Machine-learning estimates, not calculations

ML-estimated r²SCAN+rVV10 gives P4/mmm MnPt(001) on Pnma Sb2Se3(101) (remark: this method failed a lab check: work of separation) a work of separation of 2 J/m2.

ML-estimated r²SCAN+rVV10 predicts that cubic yttrium oxide (110)/monoclinic scandium tantalate (110) has a work of separation of 2.8 J/m2.

ML-estimated r²SCAN+rVV10 predicts that rhombohedral RbTmS<sub>2</sub>(0001)/tetragonal lutetium orthovanadate (100) has a work of separation of 0.3 J/m2.

ML-estimated r²SCAN+rVV10 predicts that P-3m1 Sb2Te(0001) on C2/m As2Te3(001) (remark: this method failed a lab check: work of separation) has a work of separation of 0.3 J/m2.

ML-estimated r²SCAN+rVV10 predicts that TiAl3-type NbGa<sub>3</sub>(112)/cubic FeNi<sub>3</sub>(110) has a work of separation of 4.1 J/m2.

ML-estimated r²SCAN+rVV10 predicts that trigonal Ni<sub>2</sub>In<sub>3</sub>(0001)/orthorhombic silver thiophosphate (010) (remark: this method failed a lab check: work of separation) has a work of separation of 1 J/m2.

ML-estimated r²SCAN+rVV10 gives orthorhombic SrGa<sub>2</sub>Te<sub>4</sub>(010)/cubic potassium hexachloropalladate(IV) (111) a work of separation of 0.5 J/m2.

ML-estimated r²SCAN+rVV10 gives P-3m1 HfTe2(0001) on Cmcm Ta3N5(001) (remark: this method failed a lab check: work of separation) a work of separation of 0.6 J/m2.

ML-estimated r²SCAN+rVV10 gives P4/nmm ZrSiSe(001) on Fm-3m NdS(100) a work of separation of 0.8 J/m2.

ML-estimated r²SCAN+rVV10 gives P213 PtAl(110) on Pna21 MgGeN2(100) (remark: this method failed a lab check: work of separation) a work of separation of 2.3 J/m2.

ML-estimated r²SCAN+rVV10 gives hexagonal rhenium(10-11)/sillenite-type bismuth silicon oxide (110) (remark: this method failed a lab check: work of separation) a work of separation of 2.1 J/m2.

ML-estimated r²SCAN+rVV10 gives cubic NiMnSb(100)/rhombohedral KNdTe<sub>2</sub>(10-14) (remark: this method failed a lab check: work of separation) a work of separation of 1.2 J/m2.

ML-estimated r²SCAN+rVV10 gives body-centered cubic vanadium(100)/orthorhombic PdP<sub>2</sub>O<sub>6</sub>(010) (remark: this method failed a lab check: work of separation) a work of separation of 1.9 J/m2.

ML-estimated r²SCAN+rVV10 gives hafnium(0001) on a zinc fluoride (100) substrate (remark: this method has passed no lab check, and failed one on pairs that react) a work of separation of 2.9 J/m2.

ML-estimated r²SCAN+rVV10 gives P4/mcc NbTe4(111) on Fm-3m Ir(111) a work of separation of 2.3 J/m2.

ML-estimated r²SCAN+rVV10 gives Fm-3m Pt(110) on I4/m Ti5Te4(110) a work of separation of 2.6 J/m2.

ML-estimated r²SCAN+rVV10 predicts that orthorhombic copper diselenide (010)/orthorhombic hafnium monosilicide (110) has a work of separation of 2.3 J/m2.

ML-estimated r²SCAN+rVV10 gives silver(111) on a zinc oxide (11−20) substrate (remark: this method failed a lab check: a work of adhesion's change between two substrates) a work of separation of 1 J/m2.

ML-estimated r²SCAN+rVV10 gives monoclinic Ni<sub>3</sub>Sn<sub>4</sub>(001)/body-centered cubic niobium(110) a work of separation of 3.2 J/m2.

ML-estimated r²SCAN+rVV10 predicts that face-centered cubic palladium(100)/rhombohedral calcium uranate (01-12) (remark: this method failed a lab check: work of separation) has a work of separation of 1.2 J/m2.

ML-estimated r²SCAN+rVV10 gives Fd-3m YRh2(110) on Fm-3m ThP(100) a work of separation of 2.8 J/m2.

ML-estimated r²SCAN+rVV10 predicts that orthorhombic Ru<sub>5</sub>Si<sub>3</sub>(100)/tetragonal Zr<sub>3</sub>Si(100) has a work of separation of 4.8 J/m2.

ML-estimated r²SCAN+rVV10 gives hexagonal cadmium(0001)/tetragonal cobalt distannide (101) a work of separation of 1 J/m2.

ML-estimated r²SCAN+rVV10 gives orthorhombic AlGaN<sub>2</sub>(010) [wurtzite (10-10)]/cubic lanthanum phosphide (100) a work of separation of 1.2 J/m2.